Learned estimates of DFT results for real and hypothetical materials (not calculations).

| Formula | Space group | Case | Method | Remark | Result |
|---|---|---|---|---|---|
| amorphous N69B31 oxynitride with 58% N | - | - | ML-r2SCAN with HSE06's shift | a learned potential made the glass; this method failed a lab check | estimated Tauc gap energy E_T 4.17 eV |
| amorphous Mo67Fe33 (at.%) | - | - | ML-DFT-r2SCAN | a learned potential made the glass; the modulus is about 15% above a fully relaxed glass's | Young's modulus 158 GPa |
| amorphous Ho0.9Mg0.1O1.45 gate dielectric on 4H-SiC | - | - | ML-r2SCAN with hybrid band edges | a learned potential made the glass; this method failed a lab check; 4f levels left out | electron barrier height -0.17 eV |
| TaAl3/Ge(100) interface | - | - | ML-r2SCAN with HSE06 band edges | this method failed a lab check | n-type Schottky barrier 0.49 eV |
| trigonal Ta2CaS6 | P-31m | - | ML-r2SCAN+rVV10 | - | effective mass (holes) 0.84 m_e |
| tetragonal La10Se19 | P4_2/n | nitrogen dopant on a selenium site, in the growth environment that most promotes this defect | ML-r2SCAN+rVV10 with HSE06 band edges | further charges may be stable | ΔH_f (E_F = E_VBM + E_g/2) 2.99 eV |
| hexagonal Sc2PbS4 | P6_3mc | - | ML-DFT-HSE06 | - | estimated energy band gap 2.30 eV |
| Pd2B/Ge(110) interface | - | - | ML-r2SCAN with HSE06 band edges | this method failed a lab check | n-type Schottky barrier 0.58 eV |
| amorphous Si37As22Te6Se35 (at.%) | - | - | an ML model of a learned potential | - | specific mass 3.58 g/cm^3 |
| NaAl5Ti2O12 | Pbam | - | ML-DFT-r2SCAN | - | effective mass (holes) 5.4 m_e |
| monoclinic ordered Al0.25Ga0.75Cl3 | C2/m | - | ML-r2SCAN, without spin-orbit coupling, over all directions | - | electron effective mass 0.64 m_e |
| tetragonal AlCd2AgTe4(001) | I-42m | from the bulk band edges | ML-r2SCAN+rVV10 | - | E_vac − E_VBM 5.27 eV |
| cubic In2Hf5B8(111) | Fd-3m | - | ML-DFT-r2SCAN | - | work function 4.14 eV |
| tetragonal SnMgP2 | P4_12_12 | - | ML-DFT-r2SCAN | without LO-TO splitting | highest-frequency Γ mode without LO–TO splitting 375 cm⁻¹ |
| orthorhombic ReVSi4(110) | Cmmm | - | ML-DFT-r2SCAN | - | surface energy per unit area 2.18 J m-2 |
| In0.75Al0.25P0.8125Sb0.1875/AlAs0.4375Sb0.5625 on ZnTe(110) | - | - | ML-HSE06 with spin–orbit coupling | this method failed a lab check | ΔE_c (AlAs0.4375Sb0.5625 relative to In0.75Al0.25P0.8125Sb0.1875) 0.71 eV |
| orthorhombic Nb2Mg3O8(101) | Cmce | - | ML-RPBE | - | E_ad of H using RPBE 0.96 eV |
| amorphous Si54Al46 oxide | - | - | ML-DFT-r2SCAN | a learned potential made the glass | estimated bandgap with tail states 4.61 eV |
| cubic SnBaO3 | Pm-3m | fluorine dopant on an oxygen site | ML-r2SCAN with HSE06 band edges | further charges may be stable | (+/0) donor level above the valence band 2.50 eV |
| tetragonal InFeGa2N | P4/mmm | - | ML-DFT-r2SCAN | - | unscreened plasma frequency 3.36 eV |
| tetragonal TaO2 | I4_1/a | fluorine dopant on an oxygen site | ML-DFT-HSE06 | further charges may be stable | (+/0) donor level above the valence band 1.20 eV |
| TaCr2/c-BN(110) interface | - | - | ML-r2SCAN with HSE06 band edges | this method failed a lab check | n-type Schottky barrier 3.05 eV |
| monoclinic SrAlAuS | Cc | lithium dopant on a strontium site | ML-r2SCAN with HSE06 band edges | further charges may be stable | (0/-) acceptor level above the valence band 0.09 eV |
| Cu(001) on SiO2(001) (α-cristobalite structure) | - | - | ML-r2SCAN+rVV10 | this method failed a lab check | work of separation (WoS) 1.67 J m-2 |